Estimated by a model fitted to DFT

* Fm-3m VN(100) on Pnma YCuS2(100): surrogate r2SCAN+rVV10 (remark: this method failed a lab check: work of separation) work of separation 0.49 J/m²
* C15 NdPt2(111) on top of orthorhombic Al4CO4(010): surrogate r2SCAN+rVV10 (remark: this method failed a lab check: work of separation) work of separation 1.8 J/m²
* hexagonal NiSb(0001) on top of D03 LaMg3(111): surrogate r2SCAN+rVV10 work of separation 3.06 J/m²
* tetragonal BaTiO3(100) on top of tetragonal Sr3Ti2O7(001): surrogate r2SCAN+rVV10 work of separation 2.91 J/m²
* Pa-3 PdAs2(110) on P-62m SrAs(10-10): surrogate r2SCAN+rVV10 (remark: this method failed a lab check: work of separation) work of separation 1.69 J/m²
* RuAl(110) on Si-ended W5Si3(110) (W5Si3 structure): surrogate r2SCAN+rVV10 (remark: this method has passed no lab check, and failed one on pairs that react) work of separation 3.93 J/m²
* antifluorite K2S(110) on top of orthorhombic MoO3(100): surrogate r2SCAN+rVV10 work of separation 0.51 J/m²
* cubic PbS(111) on top of rhombohedral Bi2Te2Se(0001): surrogate r2SCAN+rVV10 work of separation 0.32 J/m²
* R-3c NdAlO3(10-14) on Fm-3m PrN(100): surrogate r2SCAN+rVV10 work of separation 1.09 J/m²
* monoclinic NbTe2(10-1) on top of tetragonal AgInSe2(110): surrogate r2SCAN+rVV10 (remark: this method failed a lab check: work of separation) work of separation 0.21 J/m²
* tetragonal TiGa3(101) on top of perovskite GdScO3(110): surrogate r2SCAN+rVV10 (remark: this method failed a lab check: work of separation) work of separation 1.45 J/m²
* rhombohedral CdCN2(01-12) on top of spinel MgSc2S4(110): surrogate r2SCAN+rVV10 work of separation 0.58 J/m²
* Cu(111)–FeB-structured TiSi(110) interface: surrogate r2SCAN+rVV10 (remark: this method has passed no lab check, and failed one on pairs that react) work of separation 2.71 J/m²
* cubic Pd3Sn(100) on top of cubic ZrRu(100): surrogate r2SCAN+rVV10 work of separation 4.59 J/m²
* cubic K2SnCl6(100) on top of cubic Ar(100): surrogate r2SCAN+rVV10 work of separation 0.07 J/m²
* Fm-3m Rh(111) on Pnma LaFeO3(110): surrogate r2SCAN+rVV10 (remark: this method failed a lab check: work of separation) work of separation 1.41 J/m²
* tetragonal Zr2Si(001) on top of CsCl-type LiTl(100): surrogate r2SCAN+rVV10 work of separation 2.47 J/m²
* orthorhombic BaPdS2(010) on top of orthorhombic K2PtS2(001): surrogate r2SCAN+rVV10 work of separation 0.83 J/m²
* cubic ZrRu(100) on top of tetragonal Hf2Si(101): surrogate r2SCAN+rVV10 work of separation 5.07 J/m²
* rhombohedral CdCl2(0001) on top of cubic PbTe(111): surrogate r2SCAN+rVV10 work of separation 0.14 J/m²
* Fm-3m Rh(100) on Fm-3m ScAs(100): surrogate r2SCAN+rVV10 work of separation 3.83 J/m²
* P43212 Cu2S(100) on I-42d ZnSnP2(110): surrogate r2SCAN+rVV10 work of separation 0.91 J/m²
* Fd-3m LaPt2(110) on P63/mmc LiO(10-12): surrogate r2SCAN+rVV10 (remark: this method failed a lab check: work of separation) work of separation 3.58 J/m²
* R-3m PdCoO2(01-12) on Pnma LaLuO3(001): surrogate r2SCAN+rVV10 (remark: this method failed a lab check: work of separation) work of separation 1.89 J/m²
* cubic NbO(100) on top of cubic Fe(100): surrogate r2SCAN+rVV10 work of separation 5.09 J/m²
* rhombohedral Ba3As2O8(0001) on top of monoclinic HfZrO4(102) [ferroelectric hafnia (210)]: surrogate r2SCAN+rVV10 work of separation 0.84 J/m²
* Pnma BaCu2Se2(101) on P-3m1 SrMg2Bi2(0001): surrogate r2SCAN+rVV10 work of separation 0.8 J/m²
* Fm-3m Au(110) on R-3c CaCO3(0001): surrogate r2SCAN+rVV10 (remark: this method failed a lab check: work of separation) work of separation 0.57 J/m²
* Fm-3m ScSe(100) on I4/mcm Ir3Si(001): surrogate r2SCAN+rVV10 work of separation 3.4 J/m²
* tetragonal NbP(101) on top of rhombohedral InSe(0001): surrogate r2SCAN+rVV10 (remark: this method failed a lab check: work of separation) work of separation 0.65 J/m²
* orthorhombic Ag2SO4(011) on top of perovskite NdRhO3(001): surrogate r2SCAN+rVV10 work of separation 1.33 J/m²
* I4/mmm Gd2BiO2(103) on P-6m2 MoC(10-10): surrogate r2SCAN+rVV10 work of separation 1.84 J/m²